Approximate values: calculated results with some random noise added.

With the approximate r²SCAN (VASP, cutoff ev: 450, mesh ang: 32) functional, the segregation energy per defect for a Σ27(115) grain boundary in Co with B for its tight atom works out to about -1.49 eV.
As for the Rh Σ9(221) GB with Cl and Si interstitials at sites 1 and 2, respectively, the segregation energy per defect with approximate r2SCAN comes out at about -1.02 eV.
The approximate LDA (VASP, on a learned potential's structure) segregation energy per defect for a Σ = 5 (210) CSL boundary in Cu containing one loose-site vacancy per 2-fold cell is 0.31 eV.
Within approximate r²SCAN (Ansatz, on a learned potential's structure, grain ang: 14, mesh ang: 48), the segregation energy per defect for a Σ27(115) grain boundary in Cu with substitutional S at the tight site comes to about -0.49 eV.
In approximate r²SCAN (VASP, on a learned potential's structure, mesh ang: 32), the segregation energy per defect associated with a Σ17(223) grain boundary in Ir with C in hole 3 and N for its roomy atom and P for its tight atom is about -0.70 eV.
Approximate r²SCAN (VASP, on a learned potential's structure, coarse mesh) predicts the segregation energy per defect for a Ru (10-13) grain boundary with interstitial C at site 1 and substitutional S at the loose site to be -1.04 eV.
The value we adopt for the approximate r2SCAN segregation energy per defect of a (11-23) grain boundary in Ru with S at interstitial site 2 and a vacancy at the expanded site is about -2.43 eV.
This section concerns a Σ11(113) grain boundary in Rh with Si for its roomy atom, whose segregation energy per defect in approximate r2SCAN is -0.4 eV.
What does approximate r2SCAN give for the segregation energy per defect of a Σ17(410) grain boundary in Cu with C in hole 1 and C in hole 2 and C in hole 3 and C for its roomy atom? about -1.1 eV.
Property: segregation energy per defect; system: Co Σ11(113) with B_i at GB site 1 and B_Co at the loose GB site; approximate r2SCAN value: about -1.03 eV.
Within the approximate HSE06 (Ansatz, on a learned potential's structure, coarse mesh) approximation, the segregation energy per defect for the Ru (10-11) grain boundary with O at interstitial site 2 takes the value about -1.1 eV.
Question: For a Σ17(530) grain boundary in Cu with O in hole 1, what is the segregation energy per defect in approximate r²SCAN (VASP, on a learned potential's structure, cutoff ev: 450, mesh ang: 32)? Answer: -0.7 eV.
Modelling a Σ7 twist (111) grain boundary in Rh with H in hole 1 and S in hole 3 and H for its roomy atom and P for its tight atom with approximate r²SCAN (Ansatz, relaxing), one finds that the segregation energy per defect is about -0.9 eV.
Result for the (134) Σ13 coincidence-site-lattice boundary of tungsten with an interstitial hydrogen atom in hole 2, approximate HSE06 (Ansatz, on a learned potential's structure, mesh ang: 24) level, segregation energy per defect: about -0.6 eV.
If approximate r²SCAN+rVV10 (Ansatz, on a learned potential's structure, grain ang: 10, mesh ang: 24) is used for a Σ13(134) boundary in iridium with carbon occupying interstice 3 and with fluorine and nitrogen replacing the host atoms at the loose and tight sites respectively, the resulting segregation energy per defect is -1.50 eV.
Within the approximate LDA (Quantum ESPRESSO, on a learned potential's structure) approximation, the segregation energy per defect for a Σ11(113) grain boundary in Ir with H in hole 1 and H in hole 2 and Si for its roomy atom and Si for its tight atom, in a 2-fold cell takes the value about -0.79 eV.
